Surrogate-model predictions

## o-HfO2 [Pca21], vacant hafnium site beside aluminum substituting for hafnium
ML-estimated HSE06 results
binding energy for all-neutral constituents: 1.16 eV

## Cu2O [Pn-3m], substitutional carbon on the oxygen sublattice paired with a carbon interstitial
estimated HSE06 results
E_B (neutral): 3.12 eV

## diamond, P on the C site next to a Fe atom at an interstitial site
ML-HSE06 results
complex binding energy for total charge 0: 1.75 eV

## α-quartz SiO2, iodine in place of one oxygen atom paired with a missing silicon atom
ML-HSE06 results
binding energy for E_F pinned at mid-gap: 7.45 eV